Surrogate-model predictions

A nearest-neighbor Y_Al–O_i pair in wurtzite AlN (space group P63mc, no. 186) was studied in ML-predicted HSE06, where its complex binding energy (positive means attraction) for Fermi energy at the conduction band edge equals 0.8 eV. A nearest-neighbor Ag_Hf–W_Hf pair in monoclinic HfO2 (space group P21/c, no. 14) was studied in ML-predicted HSE06, where its complex binding energy (positive means attraction) for (Ag_Hf-W_Hf)^•• formed from Ag_Hf^× + W_Hf^•• equals 0.29 eV. A nearest-neighbor N_O–C_i pair in rhombohedral LaAlO3 (space group R-3c, no. 167) was studied in surrogate HSE06, where its complex binding energy (positive means attraction) for (N_O-C_i)′ formed from N_O′ + C_i^× equals 0.77 eV. Within ML-HSE06, a nearest-neighbor F_O–K_i pair in low quartz (SiO2) is found to have a complex binding energy (positive means attraction) for neutral pair from neutral constituents of 4.34 eV. Within estimated HSE06, a nearest-neighbor Be_B–O_i pair in cubic BN is found to have a complex binding energy (positive means attraction) for neutral pair from neutral constituents of 0.86 eV. Si on O's site next to interstitial Cu in anatase TiO2 (space group I41/amd) was studied in estimated HSE06, where its complex binding energy (positive means attraction) for (Si_O-Cu_i)^•••••••• formed from Si_O^•••••• + Cu_i^•• equals -0.98 eV. Within surrogate HSE06, P on N's site next to Y on Ga's site in wurtzite GaN (space group P63mc) is found to have a complex binding energy (positive means attraction) for (P_N-Y_Ga)^× formed from P_N^× + Y_Ga^× of -0.44 eV. Within ML-predicted HSE06, a nearest-neighbor Bi_C–O_C pair in 4H-SiC is found to have a complex binding energy (positive means attraction) for (Bi_C-O_C)′ formed from Bi_C′ + O_C^× of 1.47 eV. Within ML-HSE06, a nearest-neighbor Cd_Al–Ti_Al pair in corundum (Al2O3) is found to have a complex binding energy (positive means attraction) for neutral pair from neutral constituents of 3.72 eV. Within ML-estimated HSE06, N on Si's site next to interstitial Fe in zinc-blende SiGe (space group F-43m) (an ordered alloy) is found to have a complex binding energy (positive means attraction) for (N_Si-Fe_i)^• formed from N_Si^× + Fe_i^• of 0.68 eV. Within estimated HSE06, a nearest-neighbor H_i–S_i pair in 2H-MoS2 (space group P63/mmc, no. 194) is found to have a complex binding energy (positive means attraction) for (H_i-S_i)′ formed from H_i′ + S_i^× of 1.45 eV. A nearest-neighbor Pd_Ge–Cr_i pair in diamond-cubic Ge (space group Fd-3m, no. 227) was studied in ML-estimated HSE06, where its complex binding energy (positive means attraction) for (Pd_Ge-Cr_i)′ formed from Pd_Ge′′ + Cr_i^• equals 1.26 eV. C on Si's site next to interstitial Mn in diamond cubic Si (space group Fd-3m) was studied in ML-estimated HSE06, where its complex binding energy (positive means attraction) for (C_Si-Mn_i)^• formed from C_Si^× + Mn_i^• equals 0.07 eV. Within ML-predicted HSE06, a nearest-neighbor B_Si–Sr_Si pair in sinoite (Si2N2O) is found to have a complex binding energy (positive means attraction) for (B_Si-Sr_Si)^× formed from B_Si^× + Sr_Si^× of 1.83 eV. A nearest-neighbor Hf_In–W_In pair in bixbyite In2O3 was studied in ML-predicted HSE06, where its complex binding energy (positive means attraction) for Fermi energy at the conduction band edge equals -0.53 eV. A nearest-neighbor Ga_P–Sr_In pair in ZB InP was studied in ML-predicted HSE06, where its complex binding energy (positive means attraction) for Fermi energy at the conduction band edge equals -0.5 eV. Within ML-predicted HSE06, a nearest-neighbor Ti_Hf–Zn_Zr pair in Hf1 O4 Zr1 (space group Pc, no. 7) (an ordered alloy) is found to have a complex binding energy (positive means attraction) for Fermi level at the host's own trapped hole's level of 0.22 eV. Within surrogate HSE06, a nearest-neighbor Nb_Ga–Ni_i pair in ZB GaAs is found to have a complex binding energy (positive means attraction) for (Nb_Ga-Ni_i)^× formed from Nb_Ga^× + Ni_i^× of 0.29 eV. Within ML-estimated HSE06, a nearest-neighbor N_P–C_i pair in zinc-blende GaP is found to have a complex binding energy (positive means attraction) for (N_P-C_i)^× formed from N_P^× + C_i^× of 1.29 eV. A nearest-neighbor As_O–B_La pair in hexagonal La2O3 was studied in ML-HSE06, where its complex binding energy (positive means attraction) for (As_O-B_La)^• formed from As_O^• + B_La^× equals 1.89 eV. A nearest-neighbor C_O–Mo_Zr pair in m-ZrO2 was studied in estimated HSE06, where its complex binding energy (positive means attraction) for (C_O-Mo_Zr)^× formed from C_O′ + Mo_Zr^• equals 2.49 eV. Within surrogate HSE06, a nearest-neighbor Ta_Al–Te_As pair in zinc-blende AlAs (space group F-43m, no. 216) is found to have a complex binding energy (positive means attraction) for neutral pair from neutral constituents of 0.37 eV. Within ML-estimated HSE06, a nearest-neighbor Be_Cd–P_Te pair in zinc-blende CdTe is found to have a complex binding energy (positive means attraction) for (Be_Cd-P_Te)′ formed from Be_Cd^× + P_Te′ of -0.05 eV. Within ML-predicted HSE06, a nearest-neighbor Zr_C–C_i pair in diamond (C) is found to have a complex binding energy (positive means attraction) for (Zr_C-C_i)′ formed from Zr_C^× + C_i′ of 3.2 eV.